Approximate values from a learned model for possibly hypothetical materials

Within ML-r2SCAN+rVV10 with HSE06 band edges, a fluorite-type PrH$_2$ (111)/cubic ZnS (110) stack (remark: this method failed a lab check; 4f levels left out) is found to have a hole barrier of 2.4 eV.
Within ML-r2SCAN+rVV10 with HSE06 band edges, cubic PtP$_2$ (100) on top of trigonal MgI$_2$ (0001) is found to have a conduction offset (film less substrate) of -1.5 eV.
Within ML-r2SCAN meta-GGA, CoIr$_{16}$Si$_{15}$ in Cm is found to have a permittivity at 633 nm (ε2) of 15.
Within ML-r2SCAN+rVV10 and r2SCAN, Rb$_2$GdScS$_4$ in P$\bar{3}$m1 is found to have an electron polaron binding of 77 meV.